Estimated by a model fitted to DFT

* HfH2(101) deposited on Y2BiO2(001): estimated r2SCAN+rVV10 work of separation 1.72 J/m²
* Fm-3m Ca(100) on Pnma TiB(001): estimated r2SCAN+rVV10 work of separation 2.04 J/m²
* TaB2(0001) deposited on TiRu(110): estimated r2SCAN+rVV10 work of separation 5.44 J/m²
* interface between Co(0001) and Re-ended ReB2(0001) (rhenium diboride structure): estimated r2SCAN+rVV10 (remark: this method has passed no lab check, and failed one on pairs that react) work of separation 5.21 J/m²
* P41212 TeO2(101) on Pnnm RuSb2(110): estimated r2SCAN+rVV10 work of separation 0.51 J/m²
* TiRe(110) deposited on Li2Se(111): estimated r2SCAN+rVV10 (remark: this method failed a lab check: work of separation) work of separation 0.86 J/m²
* Pt3Ge(211) deposited on InN(11-20): estimated r2SCAN+rVV10 (remark: this method failed a lab check: work of separation) work of separation 2.3 J/m²
* MoP(0001) deposited on LaBO3(011): estimated r2SCAN+rVV10 (remark: this method failed a lab check: work of separation) work of separation 1.49 J/m²
* interface between Ni(001) and B-ended MgB2(0001) (aluminium diboride structure): estimated r2SCAN+rVV10 (remark: this method has passed no lab check, and failed one on pairs that react) work of separation 5.28 J/m²
* interface between Al(001) and Na2O(110) (antifluorite structure): estimated r2SCAN+rVV10 (remark: this method failed a lab check: a work of adhesion's change between two substrates) work of separation 1.52 J/m²
* Pt3Te4(0001) deposited on YCu5(10-10): estimated r2SCAN+rVV10 work of separation 1.73 J/m²
* Hf(10-11) deposited on ThSe(100): estimated r2SCAN+rVV10 work of separation 2.07 J/m²
* P4/nmm BiOI(001) on I4/mcm AgAuF4(110): estimated r2SCAN+rVV10 work of separation 0.33 J/m²
* LaNi2(100) deposited on Mo3Ga(111): estimated r2SCAN+rVV10 work of separation 3.67 J/m²
* P63/mcm Hf5Si3(10-10) on P63mc ZnO(11-20): estimated r2SCAN+rVV10 (remark: this method failed a lab check: work of separation) work of separation 2.98 J/m²
* Lu(0001) deposited on YPt2(111): estimated r2SCAN+rVV10 work of separation 4.18 J/m²
* TiSi(110) deposited on CsBr(110): estimated r2SCAN+rVV10 (remark: this method failed a lab check: work of separation) work of separation 0.58 J/m²
* Sr3SnO(100) deposited on t-HfO2(100): estimated r2SCAN+rVV10 (remark: this method failed a lab check: work of separation) work of separation 1.68 J/m²
* Ibam Ba2ZnSb2(010) on Pnma SrCO3(101): estimated r2SCAN+rVV10 work of separation 0.86 J/m²
* Cs(110) deposited on OsP2(010): estimated r2SCAN+rVV10 (remark: this method failed a lab check: work of separation) work of separation 1.17 J/m²
* PbBr2(100) deposited on SrSi6N8(100): estimated r2SCAN+rVV10 work of separation 1.28 J/m²
* Ba3SnO(111) deposited on Cs2TeBr6(111): estimated r2SCAN+rVV10 (remark: this method failed a lab check: work of separation) work of separation 1.54 J/m²
* V3Ge(100) deposited on V3Sn(110): estimated r2SCAN+rVV10 work of separation 5.32 J/m²
* AlF3(0001) deposited on Te2O5(100): estimated r2SCAN+rVV10 work of separation 1.46 J/m²
* TiRu(110) deposited on TiC(100): estimated r2SCAN+rVV10 work of separation 3.58 J/m²
* NbFeSb(110) deposited on Ba2NF(10-14): estimated r2SCAN+rVV10 work of separation 1.49 J/m²
* Im-3m V(110) on Fm-3m Rb2PbCl6(110): estimated r2SCAN+rVV10 (remark: this method failed a lab check: work of separation) work of separation 2.74 J/m²
* Pt(100) deposited on TiGa3(112): estimated r2SCAN+rVV10 work of separation 4.48 J/m²
* CuAu(001) deposited on rhombohedral CuAlO2(01-12): estimated r2SCAN+rVV10 (remark: this method failed a lab check: work of separation) work of separation 1.44 J/m²
* interface between CuZn(110) and WC-ended W2C(110) (ζ-Fe2N structure): estimated r2SCAN+rVV10 (remark: this method has passed no lab check, and failed one on pairs that react) work of separation 3.2 J/m²
* La2BiO2(101) deposited on SrZn2P2(0001): estimated r2SCAN+rVV10 (remark: this method failed a lab check: work of separation) work of separation 0.93 J/m²
* HfB2(0001) deposited on BAsO4(100): estimated r2SCAN+rVV10 (remark: this method failed a lab check: work of separation) work of separation 4.47 J/m²